Surrogate-model predictions

compound  method  remark  ideal work of separation (W$_{sep}$) [J/m2]
tetragonal Ba$_{2}$PbO$_{4}$(001) with a cubic HfRu(100) overlayer  ML-predicted r²SCAN+rVV10  this method failed a lab check: work of separation  3.31
cubic Ge(111) with a cubic SrZrO$_{3}$(100) overlayer  ML-predicted r²SCAN+rVV10  -  1.03
SrNbO3(010)/LiCoO2(10-14)  ML-predicted r²SCAN+rVV10  this method failed a lab check: work of separation  2.56
hexagonal NbN(10-10) with a rhombohedral Ni$_{3}$Se$_{2}$(01-12) overlayer  ML-predicted r²SCAN+rVV10  -  0.54